Approximate values from a learned model for real and hypothetical materials (not simulated directly):

Formula & Symmetry & Case & Theory & Formation energy of a close antisite pair [eV] \\
\hline
Mg$_2$Ni$_2$AgZn$_5$ & P4/mbm & Ni and Zn on each other's sites, charge: 0 & ML-r2SCAN meta-GGA & 0.2 \\
Hf$_5$Si$_5$Ru$_9$N$_6$ & Cmcm & Ru and Hf on each other's sites, charge: 0 & ML-r2SCAN meta-GGA & 3.0 \\
Mg$_2$CrO$_3$ & Immm & Mg and Cr on each other's sites, charge: 0 & ML-r2SCAN+U & 0.2 \\
BaPr$_2$Mn$_2$O$_7$ & I4/mmm & Ba and Pr on each other's sites, charge: 0 & ML-r2SCAN+U & 0.9 \\
Mg$_4$Cd$_2$Ga$_3$As$_7$ & Cm & Ga and As on each other's sites, charge: 0 & ML-r2SCAN meta-GGA & 1.8 \\
BaRh4Si4 & P42/nmc & Si and Rh on each other's sites, charge: 0 & ML-r2SCAN meta-GGA & 2.1 \\
indium(III) telluride & C2/m & In and Te on each other's sites, charge: 0 & ML-r2SCAN+rVV10 & 2.2 \\
Cs$_3$KHf$_2$O$_6$ & Pmc2$_1$ & Cs and Hf on each other's sites, charge: 0 & ML-r2SCAN meta-GGA & 3.1 \\
ScTi3Hg4 & P4/m & Hg and Ti on each other's sites, charge: 0 & ML-r2SCAN meta-GGA & 0.9 \\
La2Ru3Ge5 & Ibam & Ge and Ru on each other's sites, charge: 0 & ML-r2SCAN meta-GGA & 2.1 \\
zinc germanium phosphide & I$\bar{4}$2d & Ge and Zn on each other's sites, charge: 0 & ML-r2SCAN meta-GGA & 1.1 \\
Ca$_4$PtO$_6$ & R$\bar{3}$c & Ca and Pt on each other's sites, charge: 0 & ML-r2SCAN meta-GGA & 3.7 \\
InAl$_7$Sb$_8$ & F$\bar{4}$3m & Al and In on each other's sites, charge: 0 & ML-r2SCAN+rVV10 & -0.1 \\
NaLa$_6$Cr$_2$PbW$_2$ & I4/mmm & Pb and Na on each other's sites, charge: 0 & ML-r2SCAN meta-GGA & 0.4 \\
Na2Se2 & P63/mmc & Na and Se on each other's sites, charge: 0 & ML-r2SCAN+rVV10 & 3.0 \\
C17H13NO & P-1 & C and H on each other's sites, charge: 0 & ML-r2SCAN meta-GGA & 0.9 \\
NiZn2Al & P63/mmc & Al and Zn on each other's sites, charge: 0 & ML-r2SCAN meta-GGA & 0.3 \\
LaMn$_4$B$_4$ & P4$_2$/nmc & B and Mn on each other's sites, charge: 0 & ML-r2SCAN meta-GGA & 3.0 \\
ScCo3B4 & P63/m & B and Co on each other's sites, charge: 0 & ML-r2SCAN meta-GGA & 3.4 \\
MnRu$_5$Al$_4$ & P4/mmm & Al and Mn on each other's sites, charge: 0 & ML-r2SCAN meta-GGA & 0.2 \\
CaMgZnF$_6$ & P$\bar{3}$1c & Mg and Zn on each other's sites, charge: 0 & ML-r2SCAN meta-GGA & -0.1 \\
C$_{17}$H$_{18}$ClNO & P$\bar{1}$ & C and H on each other's sites, charge: 0 & ML-r2SCAN meta-GGA & 1.0 \\
TbCu(SO4)(OH)3 & Pnma & Cu and S on each other's sites, charge: 0 & ML-r2SCAN meta-GGA & 4.3 \\
ScAg$_2$ & I4/mmm & Ag and Sc on each other's sites, charge: 0 & ML-r2SCAN meta-GGA & 2.1 \\
Ir$_3$SiC & Pm$\bar{3}$m & Ir and Si on each other's sites, charge: 0 & ML-r2SCAN meta-GGA & 1.9 \\
CuCr2O & Cmmm & Cr and Cu on each other's sites, charge: 0 & ML-r2SCAN meta-GGA & 2.0 \\
CoNi$_7$Si$_8$ & P$\bar{1}$ & Si and Ni on each other's sites, charge: 0 & ML-r2SCAN meta-GGA & 2.0 \\
K$_2$Pd$_3$P$_2$ & Cmcm & P and Pd on each other's sites, charge: 0 & ML-r2SCAN meta-GGA & 1.8 \\
Ru$_2$Sn$_3$ & P6$_3$/mmc & Ru and Sn on each other's sites, charge: 0 & ML-r2SCAN meta-GGA & 2.4 \\
SrHf$_2$O$_5$ & P1 & Sr and Hf on each other's sites, charge: 0 & ML-r2SCAN meta-GGA & 2.3 \\
La$_6$In$_3$Co$_2$HgPt$_3$ & Pn$\bar{3}$m & Pt and Hg on each other's sites, charge: 0 & ML-r2SCAN meta-GGA & 0.7 \\
Sc9Se2 & Pbam & Se and Sc on each other's sites, charge: 0 & ML-r2SCAN meta-GGA & 2.3 \\